At the ML-DFT-r2SCAN level, intermetallic Sr3AgIn (Cmcm, orthorhombic) shows an absorption of a small sphere in water (400 to 700 nm) of 42.8 μm²/μm³.

According to ML-DFT-r2SCAN, K3Ba12Zn10Cd6Pt4 (P4/m) has an absorption of a small sphere in water (400 to 700 nm) of 30.5 μm²/μm³.